Approximate values: calculated results with some random noise added.

Our approximate DFT (r2SCAN) estimate of the binding energy (positive if they attract) (As_Ga(+1) + Cu_Ga(-1) → As_Ga–Cu_Ga(0)) for the complex formed by copper replacing gallium and an arsenic-on-gallium antisite in GaAs is about 1.30 eV.
Approximate hybrid DFT (HSE06) transition level above valence band (+3/+2) for C on Ga's site next to F on N's site in wurtzite GaN (P63mc): 1.71 eV.
Estimated migration barrier (along [0 0 1]) for chlorine hopping between interstitial positions in Si₂N₂O (Cmc2₁, orthorhombic, q=-1) (approximate DFT (r2SCAN)): 1.0 eV.
In the case of the Sb₂Te₃(0001) (R3̄m)/KPrS₂(0001) (R3̄m) heterointerface (remark: 4f levels left out), the conduction offset (film less substrate) from approximate r²SCAN+rVV10 with HSE06 band edges is -3.04 eV.
The transition level above valence band (+2/0) that approximate hybrid DFT (HSE06) assigns to an oxygen interstitial in HfO₂ (Pca2₁) (remark: the host may rearrange around O_i(+2)) is 0.71 eV.
